Values estimated by a neural network for materials that may not exist (not first-principles results)

orthorhombic Ni2Si(001)/trigonal Pr2O2S(0001), lattice match 3 | ML-r2SCAN+rVV10 with HSE06 band edges (remark: this method failed a lab check; 4f levels left out) | Schottky barrier Φn: 1.3 eV
Fm-3m CoSi2(111) on P63/mmc SrCuAs(0001) | ML-r2SCAN+rVV10 with HSE06 band edges (remark: this method failed a lab check) | Schottky barrier Φn: 0.8 eV
hexagonal TaB2(10-11)/monoclinic CaAl4O7(110) | ML-r2SCAN+rVV10 with HSE06 band edges (remark: this method failed a lab check) | Schottky barrier Φn: 2.0 eV
orthorhombic ZrGe2(010)/Sr2ZrTiO6(110) [I4mm] [perovskite (100)] | ML-r2SCAN+rVV10 with HSE06 band edges (remark: this method failed a lab check) | Schottky barrier Φn: 0.4 eV
P6/mmm ZrB2(0001) on Fm-3m SrS(100) | ML-r2SCAN+rVV10 with HSE06 band edges (remark: this method failed a lab check) | Schottky barrier Φn: 0.3 eV
cubic NdSe(100)/rhombohedral Cr2O3(0001) | ML-r2SCAN+rVV10 with HSE06 band edges (remark: this method failed a lab check; 4f levels left out) | Schottky barrier Φn: 1.2 eV
Fm-3m La(100) on R-3c AlF3(0001) | ML-r2SCAN+rVV10 with HSE06 band edges (remark: this method failed a lab check) | Schottky barrier Φn: 2.0 eV
Fm-3m ThN(100) on F-43m TiPtGe(100) | ML-r2SCAN+rVV10 with HSE06 band edges (remark: this method failed a lab check) | Schottky barrier Φn: 0.9 eV
cubic CoAl(111)/tetragonal CuInTe2(110) | ML-r2SCAN+rVV10 with HSE06 band edges (remark: this method failed a lab check) | Schottky barrier Φn: 0.2 eV
trigonal ZrTe2(0001)/trigonal MgAl2C2(0001) | ML-r2SCAN+rVV10 with HSE06 band edges (remark: this method failed a lab check) | Schottky barrier Φn: 2.4 eV
trigonal PtSe2(0001)/cubic InSb(100) | ML-r2SCAN+rVV10 with HSE06 band edges (remark: this method failed a lab check) | Schottky barrier Φn: 0.1 eV
orthorhombic YGe3(021)/rhombohedral GaGeTe(0001) | ML-r2SCAN+rVV10 with HSE06 band edges (remark: this method failed a lab check) | Schottky barrier Φn: 0.4 eV